Estimates from a network trained on simulations for materials that may not exist.

[ML-r2SCAN] copper indium aluminum selenide CuInAl₄Se₈ in C2: modulus of elasticity in shear = 24 GPa
[ML-HSE06] In₃₂TeS₃ in R3m: predicted band gap = 0.0 eV
[ML-HSE06 with spin–orbit coupling] Al0.75Ga0.25As/In0.0625Al0.9375As0.6875P0.3125 on InP(001) (remark: this method failed a lab check): conduction band discontinuity ΔEc (positive if higher in In₀.₀₆₂₅Al₀.₉₃₇₅As₀.₆₈₇₅P₀.₃₁₂₅) = -0.2 eV
[ML-r2SCAN] Na₅CsGe₂S₇ in P4₂/m: bulk modulus B = 23 GPa
[ML-r2SCAN+U and HSE06] Ba₂Zr₁₅NiSeO₃₇ in Pm: total (electronic + ionic) dielectric constant = 22
[an ML model of a dielectric-dependent hybrid with spin–orbit coupling] β-Ga₁.₂₅Al₀.₇₅O₃/β-AlGaO₃ heterostructure, pseudomorphic on β-Ga₂O₃(010) (remark: this method failed a lab check): conduction band discontinuity ΔEc (positive if higher in β-AlGaO₃) = 0.3 eV
[an ML model of a dielectric-dependent hybrid with spin–orbit coupling] K₀.₅Ag₀.₅Ta₀.₅Nb₀.₅O₃/KSb₀.₇₅Ta₀.₂₅O₃ heterostructure, pseudomorphic on PbTiO₃(001) (remark: this method failed a lab check): valence band discontinuity ΔEv (positive if higher in K₀.₅Ag₀.₅Ta₀.₅Nb₀.₅O₃) = 0.8 eV
[ML-r2SCAN+rVV10] scandium niobium carbide ScNbC₂ in R3̄m: modulus of elasticity in shear = 181 GPa
[ML-r2SCAN] barium neptunium zinc germanide BaNpZn₂Ge₂ in P3̄m1: modulus of elasticity in shear = 45 GPa
[an ML model of the study of a defect (r2SCAN, against HSE06's band edges, with one trapped carrier's self-interaction removed)] strontium monoxide in P6₃/mmc, H at an interstitial site (Hᵢ) (remark: further charges may be stable): defect formation energy at mid-gap under the most favorable growth conditions = 1.0 eV
[ML-r2SCAN+U] LiSc(TeO₃)₂ in R3 (remark: without LO-TO splitting): highest-frequency Γ mode without LO–TO splitting = 772 1/cm
[ML-r2SCAN] a-Al₂O₃ with a TcTa metal gate (remark: a learned potential made the glass): unrelaxed interfacial separation energy per unit area = 2.7 J/m²